Estimated by a model fitted to DFT

Within ML-r2SCAN+rVV10, Ce(001) on top of SiO2(110) (rutile structure) (remark: this method failed a lab check: a work of adhesion's change between two substrates) is found to have a work of separation of 1.89 J m⁻².
Within ML-r2SCAN+rVV10, Ca(001) on top of Y-terminated YB2(11−21) (aluminium diboride type) (remark: this method has passed no lab check, and failed one on pairs that react) is found to have a work of separation of 1.25 J m⁻².
D022 NbGa3(101) on top of body-centered tetragonal In(110) was studied in ML-r2SCAN+rVV10, where its work of separation equals 1.95 J m⁻².
hexagonal Pt2Si3(0001) on top of rhombohedral Bi2Te3(0001) was studied in ML-r2SCAN+rVV10 (remark: this method failed a lab check: work of separation), where its work of separation equals 0.99 J m⁻².
fcc Th(100) on top of cubic ZrRu(100) was studied in ML-r2SCAN+rVV10, where its work of separation equals 4.47 J m⁻².
Within ML-r2SCAN+rVV10, hexagonal NbSi2(0001) on top of cubic GaAs(111)B (remark: this method failed a lab check: work of separation) is found to have a work of separation of 1.81 J m⁻².
Pm-3m YMg(110) on F-43m ScPtSb(110) was studied in ML-r2SCAN+rVV10 (remark: this method failed a lab check: work of separation), where its work of separation equals 2.17 J m⁻².
Within ML-r2SCAN+rVV10, P-3m1 MgI2(01-11) on I-42m Cu2CdGeSe4(001) is found to have a work of separation of 0.27 J m⁻².
Within ML-r2SCAN+rVV10, tetragonal W2B(001) on top of tetragonal WB(112) is found to have a work of separation of 5.63 J m⁻².
CsCl-type PrHg(111) on top of AuCu3-type TmIn3(111) was studied in ML-r2SCAN+rVV10, where its work of separation equals 1.76 J m⁻².
MAX-phase Ti2AlN(0001) on top of cubic Li3Sb(111) was studied in ML-r2SCAN+rVV10 (remark: this method failed a lab check: work of separation), where its work of separation equals 1.61 J m⁻².
cubic NiMnSb(110) on top of monoclinic Ni3Sn4(001) was studied in ML-r2SCAN+rVV10, where its work of separation equals 2.17 J m⁻².
orthorhombic ZrGe2(010) on top of rhombohedral LaCuO3(11-20) was studied in ML-r2SCAN+rVV10, where its work of separation equals 4.42 J m⁻².
rhombohedral NaRhO2(0001) on top of antiperovskite K3OI(100) was studied in ML-r2SCAN+rVV10, where its work of separation equals 1.05 J m⁻².
hexagonal NdGa2(0001) on top of tetragonal ZrO2(001) was studied in ML-r2SCAN+rVV10 (remark: this method failed a lab check: work of separation), where its work of separation equals 1.8 J m⁻².
Within ML-r2SCAN+rVV10, Sc(0001) on top of CaSnO3(001) (orthorhombic perovskite type) (remark: this method failed a lab check: a work of adhesion's change between two substrates) is found to have a work of separation of 5.09 J m⁻².
cubic CdTe(110) on top of perovskite GdScO3(100) was studied in ML-r2SCAN+rVV10, where its work of separation equals 0.47 J m⁻².
Sr(001) on Si-ended Mo3Si(110) (A15 structure) was studied in ML-r2SCAN+rVV10 (remark: this method has passed no lab check, and failed one on pairs that react), where its work of separation equals 2.06 J m⁻².
tetragonal FePt(001) on top of cubic In2O3(100) was studied in ML-r2SCAN+rVV10 (remark: this method failed a lab check: work of separation), where its work of separation equals 1.61 J m⁻².
orthorhombic AlInN2(010) [wurtzite (10-10)] on top of hexagonal WS2(0001) was studied in ML-r2SCAN+rVV10, where its work of separation equals 0.65 J m⁻².
Y(0001) on top of Si-terminated CoSi(111) (FeSi type) was studied in ML-r2SCAN+rVV10 (remark: this method has passed no lab check, and failed one on pairs that react), where its work of separation equals 3.81 J m⁻².
Within ML-r2SCAN+rVV10, cubic CsH(100) on top of tetragonal Sr2TiO4(001) is found to have a work of separation of 0.3 J m⁻².
Within ML-r2SCAN+rVV10, triclinic HfZrO4(001) [baddeleyite (001)] on top of aragonite-type LaBO3(101) is found to have a work of separation of 1.53 J m⁻².
fcc Ac(111) on top of cubic Rb2PtCl6(110) was studied in ML-r2SCAN+rVV10 (remark: this method failed a lab check: work of separation), where its work of separation equals 2.34 J m⁻².